Estimates for ideal, clean interfaces

With ML-estimated r²SCAN+rVV10, we obtain for Pnma Ir2Si(100) on R-3m LiPb(11-20) an interfacial work of separation of 2.8 J/m2.
With ML-estimated r²SCAN+rVV10, we obtain for TaNi$_3$(001) grown on hexagonal Co(10$\bar{1}$0) an interfacial work of separation of 5.1 J/m2.
Calculations on Fe$_3$Al(100) grown on LiTl(110) with ML-estimated r²SCAN+rVV10 yield an interfacial work of separation of 1.9 J/m2.
With ML-estimated r²SCAN+rVV10, we obtain for Zr$_3$Al$_3$C$_5$(0001) grown on InGaP$_2$(112) [zincblende (110)] (remark: this method failed a lab check: work of separation) an interfacial work of separation of 2 J/m2.
With ML-estimated r²SCAN+rVV10, we obtain for HoTe(100) grown on Ru$_2$B$_3$(10$\bar{1}$0) an interfacial work of separation of 2.3 J/m2.
With ML-estimated r²SCAN+rVV10, we obtain for R-3m Ge4As2Te7(0001) on R-3m CsICl2(11-20) an interfacial work of separation of 0.2 J/m2.
With ML-estimated r²SCAN+rVV10, we obtain for AlInP$_2$(100) [zincblende (110)] grown on Ge$_2$ON$_2$(110) an interfacial work of separation of 1.6 J/m2.
With ML-estimated r²SCAN+rVV10, we obtain for Ni$_3$Ge(111) grown on CrSb(0001) an interfacial work of separation of 2.7 J/m2.
With ML-estimated r²SCAN+rVV10, we obtain for Cmcm NiB(010) on Cmme Pb2OClF(010) (remark: this method failed a lab check: work of separation) an interfacial work of separation of 0.4 J/m2.
With ML-estimated r²SCAN+rVV10, we obtain for Be(0001) grown on Cs$_2$HgO$_2$(001) (remark: this method failed a lab check: work of separation) an interfacial work of separation of 0.5 J/m2.
Calculations on Pbcn Rh2O3(100) on P21/m ZrS3(001) with ML-estimated r²SCAN+rVV10 yield an interfacial work of separation of 1.1 J/m2.
Calculations on TaON(11$\bar{1}$) grown on KBr(100) with ML-estimated r²SCAN+rVV10 yield an interfacial work of separation of 0.4 J/m2.
With ML-estimated r²SCAN+rVV10, we obtain for Pm-3n Nb3Sn(110) on P-6m2 LiPd(10-10) an interfacial work of separation of 3.7 J/m2.
Calculations on LaS(100) grown on SrNb$_4$O$_6$(001) with ML-estimated r²SCAN+rVV10 yield an interfacial work of separation of 2.1 J/m2.
With ML-estimated r²SCAN+rVV10, we obtain for Pnma LaInO3(100) on Fd-3m Ge(100) an interfacial work of separation of 1.2 J/m2.
With ML-estimated r²SCAN+rVV10, we obtain for BaAu$_2$P$_4$(001) grown on OsSb$_2$(010) an interfacial work of separation of 1.4 J/m2.
With ML-estimated r²SCAN+rVV10, we obtain for MgO(100) grown on Bi$_2$Se$_3$(0001) an interfacial work of separation of 0.3 J/m2.
Calculations on Hf$_2$Si(101) grown on TiGa$_3$(001) with ML-estimated r²SCAN+rVV10 yield an interfacial work of separation of 3.3 J/m2.
Calculations on Ti$_2$C(100) grown on MgCl$_2$(0001) with ML-estimated r²SCAN+rVV10 (remark: this method failed a lab check: work of separation) yield an interfacial work of separation of 0.4 J/m2.
With ML-estimated r²SCAN+rVV10, we obtain for Au(001) on tetragonal zirconia-structured ZrO$_2$(001) (remark: this method failed a lab check: a work of adhesion's change between two substrates) an interfacial work of separation of 0.6 J/m2.
Calculations on Tb(0001) grown on Rb$_2$O(111) with ML-estimated r²SCAN+rVV10 (remark: this method failed a lab check: work of separation) yield an interfacial work of separation of 0.9 J/m2.
With ML-estimated r²SCAN+rVV10, we obtain for Ti$_3$AlC(100) grown on IrO$_2$(110) an interfacial work of separation of 4.8 J/m2.
With ML-estimated r²SCAN+rVV10, we obtain for Ga(111) grown on hexagonal NbN(10$\bar{1}$2) an interfacial work of separation of 3.3 J/m2.
Calculations on PbZrO$_3$(001) grown on orthorhombic perovskite BaTiO$_3$(100) with ML-estimated r²SCAN+rVV10 yield an interfacial work of separation of 2.5 J/m2.
Calculations on LaCuO$_3$(01$\bar{1}$2) grown on ZnO(10$\bar{1}$0) with ML-estimated r²SCAN+rVV10 (remark: this method failed a lab check: work of separation) yield an interfacial work of separation of 1.4 J/m2.
With ML-estimated r²SCAN+rVV10, we obtain for Fm-3m Pt(110) on P6222 TaGe2(10-10) an interfacial work of separation of 4.5 J/m2.
Calculations on P63/mmc Mg(0001) on I4/mcm W2B(001) with ML-estimated r²SCAN+rVV10 yield an interfacial work of separation of 3 J/m2.
With ML-estimated r²SCAN+rVV10, we obtain for Fe$_3$Si(100) grown on FeCo(110) an interfacial work of separation of 4.8 J/m2.
With ML-estimated r²SCAN+rVV10, we obtain for Cu$_2$WS$_4$(001) grown on cubic GeTe(100) an interfacial work of separation of 0.3 J/m2.
With ML-estimated r²SCAN+rVV10, we obtain for Ni(001) on PbWO4(001) (scheelite structure) (remark: this method failed a lab check: a work of adhesion's change between two substrates) an interfacial work of separation of 1.3 J/m2.
With ML-estimated r²SCAN+rVV10, we obtain for ThGe(100) grown on ZnGa$_2$Te$_4$(001) (remark: this method failed a lab check: work of separation) an interfacial work of separation of 1.4 J/m2.
Calculations on R-3m KDyS2(10-14) on F-43m SiGe(110) with ML-estimated r²SCAN+rVV10 yield an interfacial work of separation of 0.8 J/m2.